Crystal; Symmetry; System; Method; Remark; Result
Cu3InTiSe4; #11; (10-3) surface plane; ML-r2SCAN; -; ionization energy 5.02 eV
USb2OS6Br6; P-1; -; ML-r²SCAN+rVV10; -; ΔEf -0.86 eV/atom
Y2O3; C2/m; N on O's site, in the growth that favours it most; ML-r²SCAN with HSE06 band edges; further charges may be stable; formation energy for EF in the middle of the band gap 1.10 eV
Ti6Ge2O2N; #12; -; ML-r2SCAN; -; B0 169 GPa
high-temperature La2WO6; -; native W interstitial; ML-HSE06; further charges may be stable; (+/0) defect level above the top of the valence band 3.89 eV
Cmce Ga(100) on R-3 CaPdF6(01-12); -; -; ML-r²SCAN+rVV10; this method failed a lab check; ideal work of separation 2.84 J/m2
CoPO4; #74; -; ML-HSE06; -; ε∞ 3.92
amorphous Si–Te–Se (22 at.% Si, 39 at.% Te and 39 at.% Se); -; -; ML-r2SCAN; a learned potential made the glass; static relative permittivity εr 10.6
WSi2(110)–monolayer HfS2 interface; -; -; ML-r²SCAN+rVV10 with HSE06 band edges; this method failed a lab check; Schottky barrier Φn 0.30 eV
α-Ga2O3(0001) contacted by Pd2As; -; -; ML-r2SCAN; -; interfacial energy per unit area (γ_int) 1.47 J/m2
InAs/Ga0.625Al0.375Sb heterojunction on In0.625Al0.375As(001); -; -; ML-HSE06+SOC; this method failed a lab check; valence band offset (first layer relative to the second layer) -0.54 eV
cubic LaSn3(100)/hexagonal Ba4Ta2O9(0001) interface; -; -; ML-r²SCAN+rVV10 with HSE06 band edges; this method failed a lab check; Schottky barrier Φn 1.91 eV
InAlP2(001) contacted by ScCu; -; -; ML-r²SCAN with HSE06 band edges; this method failed a lab check; Schottky barrier Φn 0.80 eV
P2O5; #70; -; ML-r²SCAN+U; -; static dielectric constant ε0 5.22
Sc4MgC2; Pmmm; (122) surface; ML-r2SCAN; -; E_ads(H) from r2SCAN -1.28 eV
LiBaFeF6; #149; -; ML-r²SCAN+U; -; estimated electronic band gap 4.01 eV
cubic RuAl(100) grown on cubic BeS(111)B; -; -; ML-r²SCAN+rVV10; this method failed a lab check; ideal work of separation 3.03 J/m2
LiAgSiS3; Cc; (101) surface; ML-r²SCAN+rVV10; -; ionization energy 5.77 eV
Co3F4; #65; -; ML-HSE06; -; estimated electronic band gap 3.44 eV
CrMnPt6; #123; neutral Mn vacancy, Mn-rich; ML-r2SCAN; -; E_form 2.55 eV
Ba2GaNbO6; Fm-3m; interstitial Ni, in the growth that favours it most; ML-r²SCAN with HSE06 band edges; further charges may be stable; formation energy for EF in the middle of the band gap 3.04 eV
hexagonal LiPd(10-10) grown on monoclinic MgGeO3(110); -; -; ML-r²SCAN+rVV10; this method failed a lab check; ideal work of separation 1.13 J/m2
Cu3MgTa2O9; P63/mmc; Cu migration by the vacancy mechanism, charge: 2, path: the easiest; ML-r²SCAN on a learned potential's paths; -; E_mig 1.35 eV
Sc3Pt on amorphous ZrO2 with 4.5 O/nm² between them; -; -; ML-r2SCAN; a learned potential made the glass; unrelaxed work of adhesion 4.46 J/m2
Li3TeF; #4; -; ML-r2SCAN; -; shear modulus 16.9 GPa
amorphous B46H33N12C9 at 2.198 g/cm³; -; -; ML-r²SCAN+rVV10; a learned potential made the glass; formation energy per atom (E_form) -0.10 eV/atom
IrPPo; R3; temperature: 300; ML-r2SCAN; -; isotropic average of the lattice thermal conductivity tensor at 300 K without isotopic disorder (phonon Boltzmann equation, r2SCAN meta-GGA) 23.3 W/mK
Zn2ScAsO6; #15; -; ML-G0W0 with spin-orbit coupling; -; estimated electronic band gap 4.80 eV
VN(100)–monolayer WS2 interface; -; -; ML-r²SCAN+rVV10; -; rigid work of separation 0.57 J/m2
amorphous Si76P14Ba6Na4 oxide; -; -; ML-r²SCAN with HSE06's shift; "a learned potential made the glass; this method failed a lab check"; estimated Tauc gap energy ET 7.13 eV
AlSb(001) contacted by CoSi2; -; -; ML-r2SCAN; -; interfacial energy per unit area (γ_int) 1.37 J/m2
C11H16N2O4S; #4; -; ML-r²SCAN+rVV10; -; CBM effective mass 7.6 m0